Estimated by a model fitted to DFT

With estimated r2SCAN meta-GGA, we obtain for migration of the Y_B–V_B pair in BN in F4̄3m, no. 216 (zinc-blende, q = -3) a migration barrier of 3.74 eV.
Calculations on Mn diffusing interstitially in ZrO₂ in P2₁/c, no. 14 (monoclinic, q = 0) with ML-estimated r2SCAN meta-GGA yield a migration barrier of 2.45 eV.
Calculations on Te migration by the vacancy mechanism in HfO2 in P21/c (monoclinic, on O's site, paired with a vacancy of O, charge 0) with ML-predicted r2SCAN meta-GGA yield a migration barrier of 3.29 eV.
With estimated r2SCAN meta-GGA, we obtain for Al migration by the interstitial mechanism in Si in Fd-3m (diamond-cubic, charge -1) a migration barrier of 1.04 eV.
With ML-estimated r2SCAN meta-GGA, we obtain for migration of the Hf_B–V_B pair in BAs in F4̄3m, no. 216 (zinc-blende, q = +2) a migration barrier of 3.64 eV.
Calculations on C diffusing interstitially in InP in F4̄3m, no. 216 (zinc-blende, q = -2) with ML-predicted r2SCAN meta-GGA yield a migration barrier of 1.29 eV.
With ML-predicted r2SCAN meta-GGA, we obtain for Ta diffusing interstitially in CaF₂ in Fm3̄m, no. 225 (fluorite-type, q = +5) a migration barrier of 3.34 eV.
With surrogate r2SCAN meta-GGA, we obtain for Ti migration by the interstitial mechanism in SnO2 in P42/mnm (rutile, charge +2) a migration barrier of 0.67 eV.
Calculations on Mo migration by the interstitial mechanism in GaP in F-43m (zinc-blende, charge +1) with ML-r2SCAN meta-GGA yield a migration barrier of 1.08 eV.
Calculations on migration of the Au_Nb–V_Nb pair in Nb in Im3̄m, no. 229 (bcc) with ML-estimated r2SCAN meta-GGA yield a migration barrier of 1.23 eV.
Calculations on Y diffusing interstitially in AlN in P6₃mc, no. 186 (wurtzite, q = +3) with ML-r2SCAN meta-GGA yield a migration barrier of 1.57 eV.
With ML-estimated r2SCAN meta-GGA, we obtain for P migration by the interstitial mechanism in La2O3 in P-3m1 (hexagonal, charge +3) a migration barrier of 1.43 eV.